Surrogate-model predictions

{"formula": "monoclinic HfO2", "case": "complex of a beryllium atom occupying a hafnium site and an extra, interstitial lithium atom", "xc": "ML-estimated HSE06", "binding energy for all-neutral constituents [eV]": 5.54}
{"formula": "α-Al2O3", "case": "C at a site normally held by Al and the Cu_i defect on neighbouring sites", "xc": "ML-predicted HSE06", "energy gain upon C_Al(+1) + Cu_i(+2) → C_Al–Cu_i(+3) [eV]": 0.57}